Learned estimates of DFT results for possibly hypothetical materials (not calculations)

[ML-r²SCAN+rVV10] triclinic scandium thiophosphate (P-1, no. 2): lattice vibrational free energy at 200 K = 35 meV atom⁻¹
[ML-r2SCAN] BeUO4 (P31m): lattice vibrational free energy at 200 K = 66 meV atom⁻¹
[ML-r2SCAN] Er5Al3C4 (P4/mbm): lattice vibrational free energy at 200 K = 36 meV atom⁻¹
[ML-r2SCAN] monoclinic YBaK2Se3I (P21/m, no. 11): lattice vibrational free energy at 200 K = -16 meV atom⁻¹
[ML-r2SCAN] monoclinic Y3MoP4O16 (C2/c, no. 15): lattice vibrational free energy at 200 K = 81 meV atom⁻¹
[ML-r²SCAN+U] orthorhombic CaNaF4 (Pbcn, no. 60): lattice vibrational free energy at 200 K = 26 meV atom⁻¹
[ML-r²SCAN+U] orthorhombic CoLa4LiO8 (Cmmm, no. 65): lattice vibrational free energy at 200 K = 41 meV atom⁻¹
[ML-r²SCAN+rVV10] CuCdGaTe3 (Cm): lattice vibrational free energy at 200 K = -14 meV atom⁻¹
[ML-r2SCAN] triclinic Cr2O5P (P-1, no. 2): lattice vibrational free energy at 200 K = 80 meV atom⁻¹
[ML-r2SCAN] rhombohedral Ga15MnAs15Te (R3m, no. 160): lattice vibrational free energy at 200 K = 9 meV atom⁻¹
[ML-r²SCAN+rVV10] orthorhombic Ni2Ga3Ce6S16 (Cmc21, no. 36): lattice vibrational free energy at 200 K = 15 meV atom⁻¹
[ML-r²SCAN+rVV10] trigonal YCsGeBr6 (P312, no. 149): lattice vibrational free energy at 200 K = -28 meV atom⁻¹
[ML-r2SCAN] monoclinic VCoY2O6 (P21/c, no. 14): lattice vibrational free energy at 200 K = 54 meV atom⁻¹
[ML-r2SCAN] cubic Al3Li4Ge3S12I (P-43n, no. 218): lattice vibrational free energy at 200 K = 30 meV atom⁻¹
[ML-r²SCAN+rVV10] triclinic Mo2Li2Se3 (P-1, no. 2): lattice vibrational free energy at 200 K = 19 meV atom⁻¹
[ML-r²SCAN+rVV10] trigonal CsGeH30C14N7 (P3, no. 143): lattice vibrational free energy at 200 K = 201 meV atom⁻¹
[ML-r²SCAN+rVV10] orthorhombic Sr2Ni3O14N2Se2 (Cmc21, no. 36): lattice vibrational free energy at 200 K = 67 meV atom⁻¹
[ML-r2SCAN] rhombohedral NbMn3O6 (R-3, no. 148): lattice vibrational free energy at 200 K = 50 meV atom⁻¹
[ML-r²SCAN+rVV10] Ca2Ga2SeS4 (P-3m1): lattice vibrational free energy at 200 K = 19 meV atom⁻¹
[ML-r2SCAN] orthorhombic Th3Na3As16 (Cmc21, no. 36): lattice vibrational free energy at 200 K = -4 meV atom⁻¹
[ML-r²SCAN+U] rhombohedral MnCoSe2O7 (R3, no. 146): lattice vibrational free energy at 200 K = 53 meV atom⁻¹
[ML-r²SCAN+U] monoclinic ZnMg2K3Cs3O12 (Cm, no. 8): lattice vibrational free energy at 200 K = 32 meV atom⁻¹
[ML-r²SCAN+rVV10] Sr2RaHgS4 (P2/m): lattice vibrational free energy at 200 K = -6 meV atom⁻¹
[ML-r2SCAN] rhombohedral sodium hexafluoroarsenate (R-3, no. 148): lattice vibrational free energy at 200 K = 43 meV atom⁻¹
[ML-r²SCAN+rVV10] Ba3USnBiS8 (R-3c): lattice vibrational free energy at 200 K = -4 meV atom⁻¹
[ML-r²SCAN+rVV10] rhombohedral SnAlCdTe (R3m, no. 160): lattice vibrational free energy at 200 K = -10 meV atom⁻¹
[ML-r2SCAN] monoclinic ReLaBa2O6 (P21, no. 4): lattice vibrational free energy at 200 K = 29 meV atom⁻¹
[ML-r²SCAN+U] orthorhombic Zn2PO4 (Imma, no. 74): lattice vibrational free energy at 200 K = 67 meV atom⁻¹
[ML-r2SCAN] monoclinic RuSn2Mg3O12 (P2/c, no. 13): lattice vibrational free energy at 200 K = 65 meV atom⁻¹
[ML-r²SCAN+rVV10] orthorhombic bismuth telluride chloride (Pnma, no. 62): lattice vibrational free energy at 200 K = -21 meV atom⁻¹
[ML-r2SCAN] cubic La3KF10 (Fm-3m, no. 225): lattice vibrational free energy at 200 K = 22 meV atom⁻¹
[ML-r2SCAN] orthorhombic CoSc3C4 (Immm, no. 71): lattice vibrational free energy at 200 K = 71 meV atom⁻¹